Machine-learning estimates, not calculations

cubic Ba₃SnO(100)/body-centered tetragonal In(001) interface by ML-r²SCAN+rVV10 => work of separation 1.29 J/m²
hexagonal NbSi₂(10-10)/CsCl-type NdCd(110) interface by ML-r²SCAN+rVV10 => work of separation 2.66 J/m²
Cmcm TaB(111) on P42/mnm Ti2N(110) by ML-r²SCAN+rVV10 => work of separation 4.27 J/m²
orthorhombic Nb₂B₃(010)/cubic BaNbO₃(100) interface by ML-r²SCAN+rVV10 => work of separation 2.6 J/m²
body-centered tetragonal In(101)/c-BN(111)A interface by ML-r²SCAN+rVV10 (remark: this method failed a lab check: work of separation) => work of separation 1.33 J/m²
trigonal Sb₂Te(0001)/cubic La(111) interface by ML-r²SCAN+rVV10 => work of separation 1.99 J/m²
I4/mmm Y2BiO2(103) on F-43m BeTe(110) by ML-r²SCAN+rVV10 (remark: this method failed a lab check: work of separation) => work of separation 0.7 J/m²
Ca(001) on Si-ended Mo3Si(110) (A15 structure) by ML-r²SCAN+rVV10 (remark: this method has passed no lab check, and failed one on pairs that react) => work of separation 2.18 J/m²
FeB-structured TiSi(210) with a Rh(001) overlayer by ML-r²SCAN+rVV10 (remark: this method has passed no lab check, and failed one on pairs that react) => work of separation 4.99 J/m²
Pm-3m TmIn3(110) on Cmcm ZrGe2(010) by ML-r²SCAN+rVV10 => work of separation 2.14 J/m²
antiperovskite K₃AuO(110)/tetragonal ZrO₂(100) interface by ML-r²SCAN+rVV10 => work of separation 1.31 J/m²
antiperovskite Sr₃BiN(100)/tetragonal ZrO₂(100) interface by ML-r²SCAN+rVV10 => work of separation 1.45 J/m²
bcc Na(110)/tetragonal TaO₂(100) interface by ML-r²SCAN+rVV10 => work of separation 0.96 J/m²
cubic SrMg(100)/tetragonal Sn(110) interface by ML-r²SCAN+rVV10 => work of separation 1.86 J/m²
cubic Ir(111)/monoclinic Nb₂Se(001) interface by ML-r²SCAN+rVV10 => work of separation 2.65 J/m²
I4/mmm ZrH2(101) on R-3c InF3(01-12) by ML-r²SCAN+rVV10 (remark: this method failed a lab check: work of separation) => work of separation 1.69 J/m²
fcc Th(100)/orthorhombic SrCaSn(100) interface by ML-r²SCAN+rVV10 (remark: this method failed a lab check: work of separation) => work of separation 0.97 J/m²
rock-salt TbAs(100)/orthorhombic YGe(111) interface by ML-r²SCAN+rVV10 => work of separation 1.27 J/m²
orthorhombic BaTiO₃(010)/cubic RbAu(110) interface by ML-r²SCAN+rVV10 => work of separation 0.91 J/m²
cubic ZrIr₃(111)/tetragonal W₅Si₃(101) interface by ML-r²SCAN+rVV10 => work of separation 5.11 J/m²
hexagonal ZrNi₃(0001)/hexagonal Nb₄AlC₃(0001) interface by ML-r²SCAN+rVV10 => work of separation 4.52 J/m²
L12 Ni₃Si(110)/CrB-type TaB(010) interface by ML-r²SCAN+rVV10 => work of separation 5.39 J/m²
bcc K(111)/hexagonal Tc(0001) interface by ML-r²SCAN+rVV10 => work of separation 1.19 J/m²
Cmcm YGe(010) on Pm-3m VIr3(100) by ML-r²SCAN+rVV10 => work of separation 4.03 J/m²
tetragonal Ta₄N₅(001)/cubic Mo₃Si(100) interface by ML-r²SCAN+rVV10 => work of separation 3.52 J/m²
tetragonal Cr₅B₃(001)/tetragonal ZnSiAs₂(100) interface by ML-r²SCAN+rVV10 (remark: this method failed a lab check: work of separation) => work of separation 3.15 J/m²
I222 Ag2BaSnS4(001) on Pnnm RuSb2(010) by ML-r²SCAN+rVV10 => work of separation 0.57 J/m²
tetragonal Ta₂Si(101)/tetragonal LaCuOS(101) interface by ML-r²SCAN+rVV10 (remark: this method failed a lab check: work of separation) => work of separation 2.25 J/m²
B2 VTc(111)/tetragonal CdSnAs₂(110) interface by ML-r²SCAN+rVV10 (remark: this method failed a lab check: work of separation) => work of separation 3.15 J/m²
lithium metasilicate-structured Li₂SiO₃(100) with a Nb(110) overlayer by ML-r²SCAN+rVV10 (remark: this method failed a lab check: a work of adhesion's change between two substrates) => work of separation 0.74 J/m²
cubic LaPb₃(100)/cubic AlP(100) interface by ML-r²SCAN+rVV10 (remark: this method failed a lab check: work of separation) => work of separation 1.48 J/m²
MAX-phase Ti₂AlN(0001)/tetragonal AgAlSe₂(103) interface by ML-r²SCAN+rVV10 (remark: this method failed a lab check: work of separation) => work of separation 2.77 J/m²